## InMgY<sub>2</sub> [Fm-3m, no. 225]
ML-DFT-PBEsol results
phonon-limited resistivity at 300 K: 43 μΩ cm

## SnPd<sub>7</sub>Se<sub>2</sub> [I4/mmm, no. 139]
ML-DFT-PBEsol results
phonon-limited resistivity at 300 K: 38 μΩ cm

## V<sub>5</sub>Al<sub>5</sub>Nb<sub>2</sub>Mn<sub>2</sub> [R3m, no. 160]
ML-DFT-r2SCAN results
phonon-limited resistivity at 300 K: 112 μΩ cm

## Ni4Pt [I4/m]
ML-DFT-PBEsol results
phonon-limited resistivity at 300 K: 3.6 μΩ cm

## Pd<sub>12</sub>Bi<sub>5</sub>In<sub>18</sub>Ca<sub>5</sub> [Cmmm, no. 65]
ML-DFT-r2SCAN results
phonon-limited resistivity at 300 K: 37 μΩ cm

## RhMn<sub>2</sub>Se<sub>4</sub> [Cm, no. 8]
ML-DFT-PBEsol results
phonon-limited resistivity at 300 K: 159 μΩ cm

## Zr9Sn7TeSe7 [P4/nmm]
ML-DFT-r2SCAN results
phonon-limited resistivity at 300 K: 39 μΩ cm

## SnCa<sub>2</sub>Ge<sub>2</sub> [P4/mbm, no. 127]
ML-PBEsol with spin–orbit coupling results
phonon-limited resistivity at 300 K: 37 μΩ cm